Estimates for ideal, clean interfaces

{"compound": "orthorhombic BaAu₂P₄(001) grown on tetragonal Ga₂AsP(112) [zincblende (110)]", "method": "ML-r2SCAN+rVV10", "interfacial work of separation [J/m^2]": 1.06}
{"compound": "WC-type MoP(101̄0) grown on tetragonal CoPt(101)", "method": "ML-r2SCAN+rVV10", "interfacial work of separation [J/m^2]": 3.47}
{"compound": "tetragonal TaMoN(001) grown on hexagonal TiB₂(101̄2)", "method": "ML-r2SCAN+rVV10", "interfacial work of separation [J/m^2]": 3.18}
{"compound": "Pm-3m MgPd(100) on Fm-3m TiC(100)", "method": "ML-r2SCAN+rVV10", "interfacial work of separation [J/m^2]": 3.1}
{"compound": "kagome CoSn(101̄0) grown on cubic PbS(111)", "method": "ML-r2SCAN+rVV10", "remark": "this method failed a lab check: work of separation", "interfacial work of separation [J/m^2]": 0.89}
{"compound": "Im-3m Fe(100) on I4/mcm Ta2B(101)", "method": "ML-r2SCAN+rVV10", "interfacial work of separation [J/m^2]": 4.83}
{"compound": "tetragonal MnIr(101) grown on orthorhombic ZrGe₂(010)", "method": "ML-r2SCAN+rVV10", "interfacial work of separation [J/m^2]": 3.59}
{"compound": "P63/mmc NbSe2(0001) on Cmcm InVO4(010)", "method": "ML-r2SCAN+rVV10", "remark": "this method failed a lab check: work of separation", "interfacial work of separation [J/m^2]": 0.32}
{"compound": "Pm-3m MgAu(100) on P21/m Ir4Si5(10-1)", "method": "ML-r2SCAN+rVV10", "interfacial work of separation [J/m^2]": 2.5}
{"compound": "Al3Sc(111) on CoSi(001) (FeSi structure)", "method": "ML-r2SCAN+rVV10", "remark": "this method has passed no lab check, and failed one on pairs that react", "interfacial work of separation [J/m^2]": 3.01}
{"compound": "I4/mmm TiAl3(001) on P6/mmm NbAu2(10-10)", "method": "ML-r2SCAN+rVV10", "interfacial work of separation [J/m^2]": 4.29}
{"compound": "wolframite InNbO₄(010) grown on monoclinic Sr₂B₂O₅(100)", "method": "ML-r2SCAN+rVV10", "interfacial work of separation [J/m^2]": 0.82}
{"compound": "Pm-3m YZn(111) on Fd-3m LaPt2(111)", "method": "ML-r2SCAN+rVV10", "interfacial work of separation [J/m^2]": 2.68}
{"compound": "hcp Os(0001) grown on hexagonal NbSe₂(0001)", "method": "ML-r2SCAN+rVV10", "interfacial work of separation [J/m^2]": 1.53}
{"compound": "orthorhombic CoB(210) grown on rhombohedral Ni₃S₂(011̄2)", "method": "ML-r2SCAN+rVV10", "interfacial work of separation [J/m^2]": 2.9}
{"compound": "cubic Si(100) grown on tetragonal LaCuOS(001)", "method": "ML-r2SCAN+rVV10", "interfacial work of separation [J/m^2]": 2.31}